Estimates, from a fitted model

For each compound: ML-estimated work function [eV]; ML-estimated Young's modulus [gigapascals]
La₀.₄₉Sr₀.₅₁B₆, 2.63 342
Mg2H9C6N12Cl, 5.21 30.5
Zr₂Ge (I4/mcm), 3.48 215
K2Dy3ReTe3Br9, 4.48 25.9
Ba₂Cd₂Cu₃Pd₃O₁₀, 4.51 102
Ca₃SeSr, 2.69 32.5
CuCa₀.₄Be₁.₆ (Fd3̄m), 3.32 147
V₂S₃ (divanadium trisulfide), 5.12 123
Ba₂O (R3̄m), 2.30 15.9
Hf0.7Ta0.3B, 3.95 433
BaCrP4, 3.18 83
CrP₀.₉As₀.₁S₄, 4.96 49.4
Mg₀.₉₅In₀.₀₅O, 4.24 286
RbSnBiS4, 4.48 32.9